Machine-learning estimates, not calculations

Within ML-estimated r2SCAN, C(N) diffusing via V(N), q = 0 in Si3N4 in P63/m (β-phase) is found to have a hopping barrier for long-range diffusion of 5.07 eV. Nb atom at an interstitial site [+2] in rhombohedral LaAlO3 was studied in ML-r2SCAN, where its long-range migration barrier equals 2.03 eV. Ni migration by the interstitial mechanism in Al2O3 in C2/m (θ-phase, charge +1) was studied in surrogate HSE06, where its energy barrier for diffusion (excluding formation) equals 0.14 eV. Interstitial Ti atoms in the +1 charge state in CdTe in F-43m (zinc-blende) was studied in estimated HSE06, where its migration enthalpy equals 0.8 eV. Within ML-estimated r2SCAN, the +1 state of I substituting O and migrating via a O vacancy in wurtzite BeO is found to have a migration barrier of 5.28 eV. Sc on interstitial sites [+3] in InGaAs2 in P-4m2 (ordered zinc-blende) was studied in ML-estimated r2SCAN, where its migration barrier equals 1.24 eV. O-site As with an adjacent O vacancy in the +1 charge state in bixbyite Y2O3 was studied in surrogate r2SCAN, where its migration barrier equals 2.22 eV. Within surrogate r2SCAN, interstitial As, q = -1 in ZrSiO4 (zircon-type) is found to have an activation energy for migration of 0.62 eV. Within surrogate HSE06, migration of interstitial Hf in ZnTe in F-43m (zinc-blende, charge +4) is found to have a hopping barrier for long-range diffusion of 1.68 eV. Within ML-estimated r2SCAN, diffusing C interstitials, q = +2 in silicon is found to have a migration barrier of 0.78 eV. Within ML-predicted r2SCAN, the Re_Si-V_Si pair in the +1 charge state in 4H-SiC is found to have a migration enthalpy of 5.45 eV. Within estimated HSE06, the +6 state of Te interstitial in SnO (tetragonal) is found to have an activation energy for migration of 1.81 eV. Y hopping via vacancies in BN in F-43m (zinc-blende, on B's site, paired with a vacancy of B, charge -3) was studied in ML-predicted r2SCAN, where its migration barrier equals 3.73 eV. The Te_O–V_O complex in the 0 charge state in La2O3 in P-3m1 (hexagonal) was studied in ML-r2SCAN, where its migration barrier equals 3.18 eV. Mn in interstitial configuration in the +3 charge state in InP in F-43m (zinc-blende) was studied in estimated r2SCAN, where its hopping barrier for long-range diffusion equals 1.18 eV. I_Ta + V_Ta complex in Ta (bcc) was studied in ML-predicted r2SCAN, where its long-range migration barrier equals 1.18 eV. Within ML-r2SCAN, interstitial sulfur diffusion in GaAs in F-43m (zinc-blende, charge +2) is found to have a rate-limiting migration barrier of 1.15 eV. Within estimated r2SCAN, the +2 state of diffusing Ru interstitials in rhombohedral YOF is found to have a migration barrier of 2.46 eV. The -2 state of Se_S with a neighbouring V_S in ZnS in F-43m (zinc-blende) was studied in ML-HSE06, where its migration barrier equals 2.96 eV. Within ML-estimated r2SCAN, Cd migration by the vacancy mechanism in HfO2 in Pca21 (polar orthorhombic, on Hf's site, paired with a vacancy of Hf, charge -6) is found to have a migration enthalpy of 2.31 eV. Interstitial palladium diffusion in ZrO2 in P42/nmc (tetragonal, charge 0) was studied in surrogate HSE06, where its diffusion barrier equals 1.19 eV. Within ML-predicted r2SCAN, Si-site Mg with an adjacent Si vacancy in NiSi (orthorhombic) is found to have a migration energy of 1.95 eV. Ag atom at an interstitial site carrying total charge +2 in MgO (rock-salt) was studied in ML-estimated r2SCAN, where its rate-limiting migration barrier equals 0.93 eV. Within ML-predicted HSE06, mobile interstitial Mn in the 0 charge state in GaP in F-43m (zinc-blende) is found to have a migration barrier of 0.55 eV.